Machine-learning estimates, not calculations

| Crystal | Symmetry | Case | Method | Remark | Result |
|---|---|---|---|---|---|
| 4H-silicon carbide | P63mc | Bi–N complex (Bi_C–N_Si) | ML-DFT-HSE06 | shallow levels aren't counted | (0/-1) defect level above the top of the valence band 2.93 eV |
| polar orthorhombic hafnium oxide | Pca21 | Ag–O complex (Ag_Hf–O_i) | ML-estimated DFT-HSE06 | - | association energy for (Ag_Hf–O_i)[-2] formed from Ag_Hf[-2] + O_i[0] (positive = bound) 0.74 eV |